Estimated by a model fitted to DFT

Crystal & Theory & Work of separation [J/m²] \\
\hline
NdSb(100) on top of Pb(111) & surrogate r2SCAN+rVV10 & 0.8 \\